Predictions of a model fitted to DFT for real and hypothetical materials:

Formula, Space group, Case, Theory, Remark, Result
lutetium bismuth oxide LuBiO4, P21/c, -, ML-DFT-HSE06, -, estimated electronic band gap 2.11 eV
ScSi on Cd2SeTe(001), -, -, ML-DFT-r2SCAN, -, interfacial energy -0.54 J/m^2
PbHf0.25Sn0.75O3/SrZr0.25Hf0.75O3 on PbSnO3(001), -, -, an ML model of a dielectric-dependent hybrid + spin-orbit coupling, this method failed a lab check, ΔEc (SrZr0.25Hf0.75O3 relative to PbHf0.25Sn0.75O3) 1.66 eV
amorphous Ge40B37La23 oxide, -, -, ML-DFT-r2SCAN, a learned potential made the glass, ε(0) 9.9
lithium zirconium chloride, R-3, -, ML-r2SCAN+rVV10, -, K0 19.0 GPa
melt-quenched amorphous 79Al2O3-21Ta2O5 (mol%), -, -, an ML model of a learned potential, -, mass per unit volume 4.36 g cm⁻³
monolayer ZrSe2 on TiC(100), -, -, ML-r2SCAN+rVV10, -, unrelaxed work of adhesion 0.54 J/m^2
yttrium scandium nitride YSc2N3, P-3m1, H_i, ML-DFT-HSE06, further charges may be stable, (+1/0) level relative to the valence band maximum 0.91 eV
nickel oxide Ni3O2, I4/mmm, -, ML-DFT-r2SCAN, -, estimated electronic band gap 0.00 eV
Mo(110) on MoO2(−101) (tugarinovite structure), -, -, ML-r2SCAN+rVV10, this method failed a lab check, ideal work of separation (W_sep) 3.09 J/m^2
melt-quenched amorphous Si6As5Se89, -, -, ML-r2SCAN+rVV10, a learned potential made the glass, density (d) 4.06 g cm⁻³
melt-quenched amorphous As20P11Se69, -, -, ML-r2SCAN+rVV10, a learned potential made the glass, elastic modulus 14.3 GPa
SbO2H5Cl6, C2/c, -, ML-r2SCAN+U, -, me* 1.15 m₀
Hg5TeS4, I-4m2, "neutral S vacancy, S-rich", ML-r2SCAN+rVV10, -, formation energy 1.19 eV
praseodymium nickel silicide Pr12Ni6Si, Im-3, -, ML-DFT-r2SCAN, -, bulk resistivity at room temperature 241 μΩ·cm
barium lead sulfide Ba2PbS4, Pnma, "(101) surface plane, from the bulk band edges", ML-DFT-HSE06, -, VBM depth below vacuum 5.50 eV
hexagonal hafnium (0001)/tetragonal digallium pentatelluride (100) stack, -, -, ML-r2SCAN+rVV10, this method failed a lab check, separation work 2.42 J/m^2
melt-quenched amorphous Si0.58Y0.34La0.08O0.895N0.597, -, -, ML-DFT-r2SCAN, a learned potential made the glass, ε(0) 13.1
iron nickel germanide Fe2Ni3Ge, P-3m1, (10-12) surface plane, ML-RPBE, -, E_ads of COOH (RPBE) -0.75 eV
barium cerium antimonide BaCeSb2, R-3m, carriers: holes, "ML-HSE06 with spin-orbit coupling where it matters, averaged at 300 K, over all directions", -, ⟨mh*⟩ (HSE06) 0.85 m₀
trigonal CaZn2As2 (0001)/rhombohedral alumina (0001) heterointerface, -, -, ML-r2SCAN+rVV10 with HSE06 band edges, -, ΔEv (CaZn2As2 relative to Al2O3) 3.33 eV
α-chromium, -, Cu as a dilute alloying solute, ML-DFT-r2SCAN, -, enthalpy of solution from the pure element 0.90 eV
Cu-Hf-Ga compound Cu2HfGa, I4/mmm, (101) surface plane, ML-DFT-r2SCAN, -, surface formation energy 1.85 J/m^2
Tl2Sn, Cmmm, -, ML-DFT-r2SCAN, -, K0 35.1 GPa